These calculated values have been blurred a little, so none is exact.

For a N substitutional on O in HZO (Pc, atomically ordered alloy), approximate HSE gives the metastable donor ionization energy (+1/0) as 3.71 eV.
Next is a complex of H in an interstitial position and a Sn substitutional on Hf in monoclinic hafnium oxide, where approximate HSE puts the metastable (-2/-3) charge transition level below the CBM at about 1.32 eV.
Going by approximate HSE, the metastable (-3/-4) charge transition level below the CBM for Zn on In's site next to a vacancy of In in bixbyite In2O3 (Ia-3) (remark: Zn_In–v_In(-4) may not be converged) should be -0.47 eV.
Density functional theory with approximate HSE puts the metastable (+2/+1) charge transition level below the CBM for a complex of a missing O atom and a Si substitutional on Zr in monoclinic zirconia (P2$_1$/c) at about 1.0 eV.
Turning to a complex of a missing N atom and a Si-on-N antisite in β-silicon nitride (P6$_3$/m), the approximate HSE metastable (0/-1) charge transition level below the CBM amounts to about 2.56 eV.
Question: For N on O's site next to a vacancy of Ga in β-Ga2O3 (C2/m) (remark: N_O–v_Ga can rearrange into a lower defect), what is the metastable (+3/+2) charge transition level below the CBM in approximate HSE? Answer: 1.52 eV.
Here the metastable donor ionization energy (+1/0) for a complex of H in an interstitial position and a missing In atom in IGZO (P2/m, atomically ordered alloy) (remark: the host may rearrange around v_In–H_i(+1); the host may rearrange around v_In–H_i(0)) is given by approximate HSE as about 1.4 eV.
In the case of a missing Ti atom in anatase titanium dioxide (I4$_1$/amd), the metastable (-1/-2) charge transition level below the CBM from approximate HSE is about 1.63 eV.
Within approximate HSE, the metastable (0/-1) charge transition level below the CBM for a complex of a Te substitutional on P and a N substitutional on P in zinc-blende gallium phosphide (remark: the host may rearrange around N_P–Te_P(-1)) comes to about 0.6 eV.
What does approximate HSE give for the metastable donor ionization energy (+1/0) of a vacancy of La next to a vacancy of O in hexagonal La2O3 (P-3m1) (remark: the host may rearrange around v_La–v_O(+1); the host may rearrange around v_La–v_O(0))? 3.67 eV.
Evaluating the metastable (-1/-2) charge transition level below the CBM for a complex of a Zr substitutional on Hf and a Sr substitutional on Hf in o-hafnium oxide (Pca2$_1$) with approximate HSE gives 4.8 eV.
